Q: What does ML-r2SCAN+rVV10 give for an AlAs(110)/Ti$_3$Al(0001) stack (remark: this method failed a lab check)?
A: The work of separation (WoS) is 2.47 J/m².

Task: estimate the ML-r2SCAN result for Rh$_3$ZnAl$_2$ in No. 123.
Answer: intraband plasma frequency 5.19 eV